{"formula": "CsK2TlFeCl6", "sg": "C2/c, No. 15", "xc": "ML-r²SCAN+U+rVV10", "predicted smallest direct gap [eV]": 3.2}
{"formula": "Rb2Al2Ge3O10", "sg": "Fdd2, No. 43", "xc": "ML-DFT-r2SCAN", "elastic modulus c11 [GPa]": 67}